Machine-learning estimates, not calculations

Task: estimate the ML-r2SCAN+rVV10 result for TiSb₂(110)/Pd₂Ge(101̄0).
Answer: work of separation 2.38 J/m²